# Approximate values from a learned model for materials that may not exist (not calculations)

Ca6OsO2 in C2/c, no. 15 | ML-r2SCAN+rVV10 | minimum plasma frequency 1.2 eV
Ca3Ni6V2 in Im-3m, no. 229 | ML-r2SCAN meta-GGA | interband ε2 averaged over 800–2500 nm 44
V6MoCr in Cmmm, no. 65 | ML-r2SCAN meta-GGA | free-carrier plasma energy without interband screening 5.2 eV
Rb2TaOCl5 in I4mm, no. 107 | ML-r2SCAN + spin-orbit coupling | r²SCAN energy gap with spin-orbit interaction 3.0 eV
Ag3Cr3Te8 in R-3m, no. 166 | ML-r2SCAN meta-GGA | DOS at EF with SOC 0.41 per eV per atom
Cu2CdCr4S8 in R-3m, no. 166 | ML-r2SCAN meta-GGA | average phonon frequency 229 1/cm
Y6Cr3Ge4Te2S14 in Pnma, no. 62 | ML-r2SCAN+rVV10 | minimum phonon thermal conductivity 0.75 W/m·K
Sr3Al4Pt4 in C2, no. 5 | ML-r2SCAN meta-GGA | imaginary dielectric function ε2 (interband only) at 0.5 eV 69
C12H10Br2N2Bi in P-1, no. 2 | ML-r2SCAN+rVV10 | Poisson ratio 0.32
Ba2Au3Ga4Sn in P-4m2, no. 115 | ML-r2SCAN meta-GGA | DOS at EF with SOC 0.45 per eV per atom
Ga(010) on top of YSi(010) | ML-r2SCAN+rVV10 | film–substrate separation 2.3 Å
Sc3MoB2As2 in Amm2, no. 38 | ML-r2SCAN meta-GGA | intensity reflection coefficient at 650 nm 47 %
Li2CdSnTe3S in Cm, no. 8 | ML-r2SCAN + spin-orbit coupling | r²SCAN energy gap with spin-orbit interaction 1.1 eV
Si(001)–PdGa interface, with Hf segregated at the interface | ML-r2SCAN with HSE06 band edges (remark: this method failed a lab check) | hole barrier height 0.7 eV
KYSiS4 in P21 | ML-r2SCAN shifted to the HSE06 gap | optical absorption edge at 10 μm⁻¹ (direct transitions only) 4.5 eV
Sr9BiSb4P in P2_1/m, no. 11 | ML-r2SCAN shifted to the HSE06 gap + spin-orbit coupling | zero-frequency electronic refractive index 3.0
CdSnAsP in Pmn2_1, no. 31 | ML-r2SCAN and r2SCAN+rVV10 | ionic permittivity 2.5
Sr4Ga9Si2SnAu2 in Fmmm, no. 69 | ML-r2SCAN meta-GGA | imaginary dielectric function ε2 (interband only) at 3 eV 16
CaZr4N6 in Cmcm, no. 63 | ML-r2SCAN shifted to the HSE06 gap | optical constant n at 589 nm 3.2
La3Rh4As4 in P4/nmm, no. 129 | ML-r2SCAN meta-GGA | density ρ 8.5 g/cc
MnFeO4 in I4_1md, no. 109 | ML-r2SCAN+U | imaginary part of the dielectric function at 633 nm 7
AgGaSe2 in I213, (100) surface | ML-r2SCAN meta-GGA | direction-averaged surface stress (tensile positive) 0.2 N/m
BaPt2P in I4_1/amd, no. 141 | ML-r2SCAN+rVV10 | stiffness coefficient c13 72 GPa
Tl2SnCl4F2 in C2/m | ML-r2SCAN+rVV10 | Debye temperature 150 K